crystal  functional  remark  result
amorphous Ga0.7Hf0.3O1.65 on monolayer MoS2  ML-r2SCAN with hybrid band edges  a learned potential made the glass; this method failed a lab check  Ec(Ga0.7Hf0.3O1.65) - Ec(MoS2) 0.93 eV
GaN/amorphous Nb0.6Ga0.4O2.1 interface  ML-r2SCAN with hybrid band edges  a learned potential made the glass; this method failed a lab check  Ec(Nb0.6Ga0.4O2.1) - Ec(GaN) 1.13 eV
amorphous Lu0.8Hf0.2O1.6 on 4H-SiC  ML-r2SCAN with hybrid band edges  a learned potential made the glass; this method failed a lab check  Ec(Lu0.8Hf0.2O1.6) - Ec(4H-SiC) 0.19 eV
amorphous Sb0.9Zr0.1O2.45 on 4H-SiC  ML-r2SCAN with hybrid band edges  a learned potential made the glass; this method failed a lab check  Ec(Sb0.9Zr0.1O2.45) - Ec(4H-SiC) -1.02 eV
amorphous Ga0.7Zr0.3O1.65 on monolayer MoS2  ML-r2SCAN with hybrid band edges  a learned potential made the glass; this method failed a lab check  Ec(Ga0.7Zr0.3O1.65) - Ec(MoS2) 0.97 eV
Si/amorphous AlNdO3 interface  ML-r2SCAN with hybrid band edges  a learned potential made the glass; this method failed a lab check; 4f levels left out  Ec(AlNdO3) - Ec(Si) 1.85 eV
amorphous Ga0.6Sc0.4O1.5 on InGaAs2  ML-r2SCAN with hybrid band edges  a learned potential made the glass; this method failed a lab check  Ec(Ga0.6Sc0.4O1.5) - Ec(InGaAs2) 1.68 eV
amorphous Dy0.9Tb0.1O1.5 on Si  ML-r2SCAN with hybrid band edges  a learned potential made the glass; this method failed a lab check; 4f levels left out  Ec(Dy0.9Tb0.1O1.5) - Ec(Si) 1.48 eV
4H-SiC/amorphous Ga0.9Sc0.1O1.29N0.14 interface  ML-r2SCAN with hybrid band edges  a learned potential made the glass; this method failed a lab check  Ec(Ga0.9Sc0.1O1.29N0.14) - Ec(4H-SiC) -0.90 eV
amorphous N0.6Sc0.4O1.5 on 4H-SiC  ML-r2SCAN with hybrid band edges  a learned potential made the glass; this method failed a lab check  Ec(N0.6Sc0.4O1.5) - Ec(4H-SiC) 0.76 eV
4H-SiC/amorphous Zr0.8Sc0.2O1.16N0.5 interface  ML-r2SCAN with hybrid band edges  a learned potential made the glass; this method failed a lab check  Ec(Zr0.8Sc0.2O1.16N0.5) - Ec(4H-SiC) -0.30 eV
InAs/amorphous Sc0.5Si0.5O1.07N0.46 interface  ML-r2SCAN with hybrid band edges  a learned potential made the glass; this method failed a lab check  Ec(Sc0.5Si0.5O1.07N0.46) - Ec(InAs) 3.53 eV
single-layer MoTe2/amorphous Tm0.7La0.3O1.29N0.14 interface  ML-r2SCAN with hybrid band edges  a learned potential made the glass; this method failed a lab check; 4f levels left out  Ec(Tm0.7La0.3O1.29N0.14) - Ec(MoTe2) 2.73 eV
InAs/amorphous CaZrO3 interface  ML-r2SCAN with hybrid band edges  a learned potential made the glass; this method failed a lab check  Ec(CaZrO3) - Ec(InAs) 3.30 eV
4H-SiC/amorphous SrSiO3 interface  ML-r2SCAN with hybrid band edges  a learned potential made the glass; this method failed a lab check  Ec(SrSiO3) - Ec(4H-SiC) 1.39 eV
InAlAs2/amorphous Si0.7Y0.3O1.85 interface  ML-r2SCAN with hybrid band edges  a learned potential made the glass; this method failed a lab check  Ec(Si0.7Y0.3O1.85) - Ec(InAlAs2) 2.74 eV
4H-SiC/amorphous YTaO4 interface  ML-r2SCAN with hybrid band edges  a learned potential made the glass; this method failed a lab check  Ec(YTaO4) - Ec(4H-SiC) 0.25 eV
single-layer MoS2/amorphous La2Si2O7 interface  ML-r2SCAN with hybrid band edges  a learned potential made the glass; this method failed a lab check  Ec(La2Si2O7) - Ec(MoS2) 3.42 eV
single-layer WSe2/amorphous Tb0.7B0.3O1.5 interface  ML-r2SCAN with hybrid band edges  a learned potential made the glass; this method failed a lab check; 4f levels left out  Ec(Tb0.7B0.3O1.5) - Ec(WSe2) 2.65 eV
amorphous Ta0.9Be0.1O2.35 on GaN  ML-r2SCAN with hybrid band edges  a learned potential made the glass; this method failed a lab check  Ec(Ta0.9Be0.1O2.35) - Ec(GaN) 1.28 eV
GaN/amorphous Hf0.8Mg0.2O1.54N0.17 interface  ML-r2SCAN with hybrid band edges  a learned potential made the glass; this method failed a lab check  Ec(Hf0.8Mg0.2O1.54N0.17) - Ec(GaN) 1.63 eV
GaN/amorphous Zr0.9Ta0.1O2.05 interface  ML-r2SCAN with hybrid band edges  a learned potential made the glass; this method failed a lab check  Ec(Zr0.9Ta0.1O2.05) - Ec(GaN) 1.30 eV
AlGaAs2/amorphous B0.6La0.4O1.5 interface  ML-r2SCAN with hybrid band edges  a learned potential made the glass; this method failed a lab check  Ec(B0.6La0.4O1.5) - Ec(AlGaAs2) 2.10 eV
Si/amorphous Ba0.8Y0.2O1.1 interface  ML-r2SCAN with hybrid band edges  a learned potential made the glass; this method failed a lab check  Ec(Ba0.8Y0.2O1.1) - Ec(Si) 0.90 eV